Machine-learning estimates, not calculations

crystal & method & remark & work of separation [J/m²] \\
\hline
Pd(100)/AgTaF$_6$(001) junction & ML-estimated r2SCAN+rVV10 & this method failed a lab check: work of separation & 0.9 \\
α-W(100)/PrBr$_3$(11$\bar{2}$0) junction & ML-estimated r2SCAN+rVV10 & this method failed a lab check: work of separation & 0.84 \\